Output of a DFT surrogate for known or invented materials (not calculations):

crystal; theory; remark; electron barrier [eV]
ErS deposited on AlP (001); ML-r²SCAN with HSE06 band edges; "this method failed a lab check; 4f levels left out"; 0.67
Ir2Si deposited on AlGaSb2 (110); ML-r²SCAN with HSE06 band edges; this method failed a lab check; 0.41
Hf2Pd deposited on AlP (001); ML-r²SCAN with HSE06 band edges; this method failed a lab check; 0.44
Ti2Ga on AlP(110); ML-r²SCAN with HSE06 band edges; this method failed a lab check; 0.48
Ti2Pd on GaP(001); ML-r²SCAN with HSE06 band edges; this method failed a lab check; 1.03
TiH2 deposited on Si (001), with segregated Au; ML-r²SCAN with HSE06 band edges; this method failed a lab check; 0.43
NbIr deposited on InP (110); ML-r²SCAN with HSE06 band edges; this method failed a lab check; 0.29
Zr5Pb3 deposited on GaSb (110); ML-r²SCAN with HSE06 band edges; this method failed a lab check; 0.31